According to ML-r²SCAN, Hf3Si2 on 6H-SiC(0001) has an interface energy of 1.8 J/m².

According to ML-r²SCAN, the interface between NiGe and 3C-SiC (100) has an interface energy of 1.7 J/m².

According to ML-r²SCAN, the interface between WN and CdS (0001) has an interface energy of -0.8 J/m².

At the ML-r²SCAN level, the interface between PtAl2 and InGaAs2 (001) shows an interface energy of 0.9 J/m².